Q: What does ML-HSEsol give for LaCu16Ga8In7Te32 [#81]?
A: The estimated Eg is 1.16 eV.

Task: estimate the ML-hybrid DFT (HSE06) result for Li5RhIr4 [#187].
Answer: estimated Eg 0.00 eV